Neural-network predictions (not calculations).

NiIr7 [Pmma], (001) surface | an ML model of the study of adsorption in HSE06+D4 (starting from r2SCAN's structures) | adsorption energy of hydrogen from HSE06 with the D4 dispersion correction: -0.82 eV